Estimates, from a fitted model

Columns: ML-estimated optical dielectric constant; ML-estimated incompressibility [GPa]; ML-estimated atomic volume Ω [Å³]
Hg₀.₀₅Cd₀.₉₅S: 5.3 60 25.1
GaAgBr₄O₁₂: 3.58 28.0 15.31
cubic Pb₀.₃Sn₀.₇Te [Fm3̄m, cubic]: 43.6 39.8 32.1
Mg₀.₉₈Fe₀.₀₂O: 2.97 166 9.32
Y₀.₄Hf₀.₆O₁.₉: 4.15 173 12.58
Eu₀.₀₂La₁.₉₈O₃: 4.11 111 17.18
In₄Ag₂Se₃S₄: 6.6 44.4 25.5
Fe₃Ge₃Li₉N₁₀: 5.2 104 10.33
Zn₀.₉₃Ni₀.₀₇S: 5.4 73 19.53
Tb₂Re₂O₇: 5.6 187 12.30
Al₂PtS₄: 6.4 49.7 19.71
Ti₂Sb₆O₁₉: 4.36 142 11.80
Rb₂Na₃Hf₂Ni₃F₁₉: 1.99 52 13.89
monoclinic AgHgSbS₃ [Cc, monoclinic]: 8.6 30.1 22.9
Gd4O3As2: 8.3 92 19.56
Pr₂MnCoO₆: 5.6 161 11.62
Sr₃Ni₂O₅: 4.50 111 14.08
Be0.77Ru0.23As2: 14.8 101 16.71
Mg₂Ge₀.₀₅Si₀.₉₅: 13.6 55 21.4
Mg₂TiS₄: 6.0 61 19.87
NdTaTe4: 13.1 40.0 30.0
Rb₆EuMn₃S₇: 3.76 25.9 29.4
Zr₉O₁₇: 4.81 175 11.49
NaNbTiO5: 4.29 98 12.88
KSc₂NbO₆: 4.08 130 12.63
Ta₃I₈: 7.3 19.2 33.6
PbMn0.32Ti0.68Se3: 12.7 39.6 24.6
Sr₂Mg₂Fe₁₂S₂₂: 9.8 55 19.59
Fe₀.₂₈In₀.₀₄Al₀.₀₄₀₈Ga₀.₆₃₉₂N: 6.3 178 11.55
GdFeO3-type BiRhO₃: 10.4 168 12.24
K₀.₄Rb₀.₆Cl: 2.21 17.1 34.0
SrMg₆Mn₂As₆: 8.0 52 22.9